Estimates, from a fitted model

Table. ML-estimated volume resistivity [μΩ cm].
SrVSe3: 466
Na5Sr3P: 23.0
bismuth arsenide (space group R3m): 109
InRhAs: 143
Si3Sb7: 67
NiIn2: 7.5
ZrMn12: 130
Ca2Mg3Cu9As7: 88